Approximate values: calculated results with some random noise added.

Based on approximate r2SCAN, the partitioning energy (bulk GaAs minus bulk Ge) for Na as an interstitial at the interface of GaAs on Ge(110) (1.46×10¹⁴ per cm²) is estimated at -0.04 eV.
The approximate r2SCAN dopant energy in bulk In0.25Ga0.75As relative to bulk GaAs for interfacial As-site S in the In0.25Ga0.75As/GaAs(001) heterostructure (1.56×10¹⁴ cm⁻²) is -0.2 eV.
Note that the approximate HSE06 dopant energy in bulk In0.5Ga0.5P relative to bulk GaAs for Ge replacing Ga or In at the interface of In0.5Ga0.5P grown on GaAs(001) (1.56×10¹⁴ cm⁻²) is 0.03 eV.
When interfacial As-site Te in the In0.25Ga0.75As/GaAs(001) heterostructure (1.56×10¹⁴ cm⁻²) is treated with approximate HSE06, the dopant energy in bulk In0.25Ga0.75As relative to bulk GaAs is -0.12 eV.
For reference, the approximate HSE06 partition energy ΔE (in Ge − in Si0.25Ge0.75) for substitutional Pb on Ge or Si sites at the Ge/Si0.25Ge0.75(001) interface (1.59×10¹⁴ cm⁻²) (remark: the alloy is an ordered stand-in) is 0.0 eV.
The approximate HSE06 prediction for the impurity energy in bulk germanium relative to bulk silicon of Li as an interstitial at the interface of Ge on Si(110) (1.59×10¹⁴ per cm²) is -0.22 eV.
For the dopant energy in bulk In0.5Al0.5As relative to bulk InP of Sb in place of As or P at the interface of In0.5Al0.5As on InP(001) (1.43×10¹⁴ per cm²), approximate HSE06 yields 0.2 eV.
Note that the approximate HSE06 impurity energy in bulk germanium relative to bulk silicon for F_i at the Ge/Si(110) heterointerface (1.59×10¹⁴ cm⁻²) is about 0.0 eV.
If approximate HSE06 is used for C_Ge or C_Si at the Si0.75Ge0.25/Si(110) interface (1.19×10¹⁴ cm⁻²) (remark: the alloy is an ordered stand-in), the resulting partitioning energy (bulk Si0.75Ge0.25 minus bulk Si) is -0.03 eV.
The approximate r2SCAN functional places the partitioning energy (bulk Si0.5Ge0.5 minus bulk Ge) for interstitial Li at the Si0.5Ge0.5/Ge(001) interface (1.55×10¹⁴ cm⁻²) (remark: the alloy is an ordered stand-in) at about -0.20 eV.
Approximate r2SCAN predicts the partitioning energy (bulk Si0.75Ge0.25 minus bulk Si) for Cu as an interstitial at the interface of Si0.75Ge0.25 on Si(110) (1.19×10¹⁴ per cm²) (remark: the alloy is an ordered stand-in) to be about 0.2 eV.
